Estimates, from a fitted model

ML-estimated highest Raman-active frequency [cm^-1]:
Rb4HgSb2 | 210
BaTi₂S₅ | 440
H₁₈I₃S₉Sm (space group Pmmn) | 2600
Co₃Sb₄ | 280
Rb₂LiSc₀.₉₈Ti₀.₀₂F₆ | 500
CrFeO₆Sr₂ (space group P2₁/c) | 730
Cu₃AsBr₃ | 240
TiFeGaPbO6 | 760
KLaSe₁.₄₂S₀.₅₈ | 220
Er(OsSb₃)₄ | 230
FeZnS₂ | 360
P₁.₄₁Sb₀.₅₉O₃ | 1200
Sr₀.₂₄₅₅Cu₀.₇₃₆₅Cr₂.₀₀₆Al₀.₀₀₄O₄ | 690
IH₄N | 2900
CaMg(GeS₃)₂ | 460
Ca₂Gd₃S₃F₇ | 420
Fe₀.₀₀₄V₀.₀₄₆TaS₂ | 420
CeGaB₂ (space group R3̄m) | 730
CuH6Pb2I2O5 | 3300
Na₂PtN₂ | 810
GaP₂Br₉ | 440
Cs₃PS₄ | 590
TlSmP₂S₆ | 580